Machine-learning estimates, not calculations

monoclinic ZrO2, one O atom in an interstitial position and a single Li atom replacing Zr side by side by ML-estimated HSE06 → binding energy in the neutral charge state 1.68 eV
ferroelectric orthorhombic HfO2, nearest-neighbor pair of a missing Hf atom and a W atom occupying a Hf site by ML-estimated HSE06 (remark: shallow levels aren't counted) → transition level above valence band (0/-2) 1.54 eV